# Approximate values from a learned model (not simulated directly)

## BeSi3As2 (Cmc21), (110) surface, from the bulk band edges
ML-r2SCAN+rVV10 results
ionization energy: 5.0 eV

## SiTeS4 (P1), (-111) surface, from the bulk band edges
ML-DFT-HSE06 results
ionization energy: 6.4 eV

## niobium indium gallium oxide Nb2InGaO8 (C2/m), (1 0 0) surface, from the bulk band edges
ML-DFT-HSE06 results
ionization energy: 9.1 eV

## cesium lead bromide CsPb2Br5 (I4/mcm), (0 0 1) surface, from the bulk band edges
ML-DFT-HSE06 results
ionization energy: 5.7 eV

## bismuth rhodium selenide BiRhSe3 (Pnma), (1 0 0) surface, from the bulk band edges
ML-DFT-r2SCAN results
ionization energy: 5.0 eV

## magnesium mercury zinc oxide MgHgZn2O4 (C2/m), (0 2 3) surface, from the bulk band edges
ML-DFT-r2SCAN results
ionization energy: 5.7 eV

## Rb5TbO4 (Pmmn), (010) surface, from the bulk band edges
ML-DFT-r2SCAN results
remark: 4f levels left out
ionization energy: 2.1 eV

## WO2F2 (Cmmm), (041) surface, from the bulk band edges
ML-DFT-HSE06 results
ionization energy: 10.1 eV

## BaAg2SnSe2S2 (C2), (1 0 0) surface, from the bulk band edges
ML-DFT-HSE06 results
ionization energy: 5.0 eV

## hafnium tin oxide HfSn11O24 (Pmmm), (2 0 1) surface, from the bulk band edges
ML-DFT-HSE06 results
ionization energy: 8.6 eV

## KH2PO2 (Pnma), (2 1 0) surface, from the bulk band edges
ML-DFT-r2SCAN results
ionization energy: 6.6 eV

## SrTe2O5 (P2_1/c), (1 0 0) surface, from the bulk band edges
ML-DFT-HSE06 results
ionization energy: 7.2 eV